Output of a DFT surrogate for known or invented materials (not first-principles results):

R3m MoS2(0001) on Fm-3m SrO(100) / ML-r2SCAN+rVV10 (remark: this method failed a lab check) / interface separation energy: 0.42 J m-2
Ag (elemental silver) [P63/mmc], dilute Cu impurity / ML-r2SCAN / heat of solution with respect to the pure elemental solute: 0.44 eV
KNaCaTaAs3(001) slab [Pnma], from the bulk band edges / ML-HSE06 / VBM depth below vacuum: 3.34 eV
Co2O [Cmcm], (110) surface / ML-r2SCAN / surface energy γ: 0.98 J m-2
C4H8Cl2O2Sn [P21/c] / ML-r2SCAN+rVV10 / bulk modulus K: 12.6 GPa
lithium europium oxide (Li2Eu5O8) [C2/m], (10-1)-oriented surface / ML-r2SCAN / r2SCAN-calculated adsorption energy E_ads for CO: -0.88 eV
Zr7TaN8 [Fm-3m], Ta and Zr on each other's sites, charge: 0 / ML-r2SCAN / antisite pair formation energy (nearby sites): -0.02 eV
gadolinium ruthenium boride (GdRu3B2) [P-1] / ML-PBEsol / electrical resistivity at 300 K: 57 uOhm cm